These notes report only estimates from a machine-learned model of what the named methods would give, not calculations or measurements. Some random noise has been added.

For the binding energy of a complex of the P-on-O substitution and F on the O sublattice at nearest-neighbour separation in HfSiO4 (I41/amd) (remark: all defects neutral), ML-predicted HSE06 yields 4.2 eV.
With ML-predicted HSE06, the pair binding energy (neutral charge states, negative if unbound) for a complex of the Se_S substitutional defect and a single Ti atom replacing Mo at nearest-neighbour separation in bulk 2H-MoS2 is 0.1 eV.
In the ML-predicted HSE06 description of the nearest-neighbour pair of the Ge-on-Zn substitution and a single vanadium interstitial in ZnO (P63mc), the neutral binding energy (referenced to the two isolated neutral defects, positive if pairing is favoured) is about 0.20 eV.
We report the ML-predicted HSE06 binding energy (energy released when two neutral defects form a neutral pair) for Se on the O sublattice and substitutional Re on the Al site on neighbouring sites in rhombohedral LaAlO3 as 0.59 eV.
The ML-predicted HSE06 data give the neutral-pair binding energy (positive when the pair is more stable than its separate neutral parts) for a single Mn adatom as a nearest neighbour of the Sb-on-Se substitution in monolayer MoSe2 as 0.5 eV.
Modelling the nearest-neighbour configuration of a single C atom replacing Sr and the Bi-on-O substitution in tetragonal SrTiO3 (remark: all defects neutral) with ML-predicted HSE06, one finds that the defect-pair binding energy is 6.0 eV.
For a defect pair in bixbyite In2O3 with the Ta_In substitutional defect next to La substituting for In, the pair dissociation energy (energy needed to split the neutral pair into isolated neutral defects) at the ML-predicted HSE06 level of theory is 0.0 eV.
Question: For one Te atom in place of a host O atom paired with Bi on the O sublattice at nearest-neighbour distance in α-quartz SiO2, what is the association energy (energy released on pairing, with all species neutral) in ML-predicted HSE06? Answer: 0.3 eV.
Applied to a single Cl interstitial next to the Pd interstitial in MoS2 (P63/mmc) (remark: all defects neutral), ML-predicted HSE06 gives the binding energy as about 0.76 eV.
In the case of the vanadium interstitial in the first coordination shell of La occupying one In site in crystalline InGaZnO4, with Ga and Zn ordered in rows (remark: all defects neutral), the pair binding energy from ML-predicted HSE06 is 0.8 eV.
The binding energy obtained with ML-predicted HSE06 for the 1NN complex of substitutional vanadium on the Ge site with the N-on-O substitution in quartz-type GeO2 (remark: all defects neutral) is 3.5 eV.
The ML-predicted HSE06 data give the pair binding energy (neutral charge states, negative if unbound) for the 1NN complex of one F atom in an interstitial position with Nb at a site normally held by Y in bixbyite Y2O3 as 5.0 eV.
For the binding energy for one Co atom in an interstitial position as a nearest neighbour of Si at a site normally held by O in α-Al2O3 (remark: all defects neutral), the ML-predicted HSE06 value is 6.1 eV.
The entry for a vacancy left by a missing W atom and an added Zr atom on top of the layer in adjacent positions in the monolayer WS2 lattice records the ML-predicted HSE06 defect-pair binding energy (all species neutral, positive for attraction) as 7.8 eV.
For the pair binding energy (neutral charge states, negative if unbound) of an extra Ti atom on the monolayer with P occupying one W site as its nearest neighbour in monolayer WS2, ML-predicted HSE06 yields 5.0 eV.
